Properties predicted by machine learning for possibly hypothetical materials (not first-principles results):

- InAlAs (In fraction 0.25)/In0.125Ga0.875As0.6875P0.3125 interface, (001) orientation, at the in-plane lattice constant of In0.25Ga0.75As: ML-HSE06 + spin-orbit coupling (remark: this method failed a lab check) valence band step from In0.125Ga0.875As0.6875P0.3125 to In0.25Al0.75As -0.4 eV
- tetragonal Nd4Rb5Ge4O16F (space group I-4, tetragonal), V_F defect: ML-r2SCAN with HSE06 band edges (remark: further charges may be stable; 4f levels left out) ε(0/−1) − Ev 5.4 eV
- orthorhombic Cs4CI3 (space group Cmmm, orthorhombic): ML-r2SCAN+rVV10 mean κ_lat at 300 K with no phonon–isotope scattering (r2SCAN phonon BTE) 0.4 W/(m·K)
- ZrO2 (110) [P2_1/c]/Sc2Si2O7 (110) [C2/m] interface: ML-r2SCAN+rVV10 (remark: this method failed a lab check) ideal work of separation 1.6 J/m2
- CuAlCrO4 (space group P4122), at 300 K: ML-r2SCAN+U isotopically pure κph 6 W/(m·K)
- In0.25Ga0.75As0.6875Sb0.3125/InAlAs (In fraction 0.875) interface, (110) orientation, at the in-plane lattice constant of Zn0.125Mg0.875Se: ML-HSE06 + spin-orbit coupling (remark: this method failed a lab check) valence band step from In0.875Al0.125As to In0.25Ga0.75As0.6875Sb0.3125 0.3 eV
- hexagonal V2Ba3O3S4 (space group P6_3, hexagonal): ML-r2SCAN meta-GGA (remark: without LO-TO splitting) ω_max(Γ) 843 cm⁻¹
- triclinic Ti3La4O12 (02-1) (space group P-1, triclinic): ML-r2SCAN meta-GGA IP 5.9 eV
- orthorhombic Mo2V2La15As3P3O5 (space group Amm2, orthorhombic): ML-DFT (PBEsol) electron-phonon resistivity at 300 K 148 micro-ohm cm
- orthorhombic CdCa2O3 (space group Immm, orthorhombic): ML-r2SCAN0 (remark: without LO-TO splitting) ω_max(Γ) 451 cm⁻¹
- hexagonal Ru3Zr2Si (10-11) (space group P6_3/mmc, hexagonal): ML-r2SCAN meta-GGA work function 3.6 eV
- monoclinic MnNa2Ge2S6 (space group Cc, monoclinic): ML-r2SCAN+rVV10 (remark: without LO-TO splitting) ω_max(Γ) 416 cm⁻¹
- hexagonal Ni14Cr6AlNb (space group P6_3/mmc, hexagonal): ML-DFT (PBEsol) electron-phonon resistivity at 300 K 98 micro-ohm cm
- Co with O in solid solution (800 K): ML-r2SCAN meta-GGA Gibbs free energy of grain boundary segregation -1.0 eV
- RuAl (110) coating on β-gallia-type Al2O3 (100): ML-r2SCAN+rVV10 with HSE06 band edges electron Schottky barrier 2.7 eV
- monoclinic Ga2MgBa2P4 (space group C2/m, monoclinic), Gd_Ba defect: ML-r2SCAN with HSE06 band edges (remark: further charges may be stable; 4f levels left out) ε(+1/0) − Ev 0.9 eV